Crystal & Method & n-type barrier height [eV] \\
\hline
Co(0001) on an YTaO4(−111) substrate & ML-r2SCAN+rVV10 with HSE06 band edges & 1.86 \\
TiN(001) on Si2N2O(010) (sinoite structure) & ML-r2SCAN+rVV10 with HSE06 band edges & 3.71 \\
Bi(0001) on a La-terminated La2SiO5(010) substrate & ML-r2SCAN+rVV10 with HSE06 band edges & 2.87 \\
Au(001) on a Hf-terminated SrHfO3(101) substrate & ML-r2SCAN+rVV10 with HSE06 band edges & 3.12 \\
CuAu(101) on a BaO-terminated BaSnO3(001) substrate & ML-r2SCAN+rVV10 with HSE06 band edges & 0.24 \\
AgMg(110) on ZnO(10−10) (wurtzite structure) & ML-r2SCAN+rVV10 with HSE06 band edges & -0.09 \\
Os(0001) on a BaF2(110) substrate & ML-r2SCAN+rVV10 with HSE06 band edges & 3.91 \\
Ni(001) on an AlN(11−20) substrate & ML-r2SCAN+rVV10 with HSE06 band edges & 3.09 \\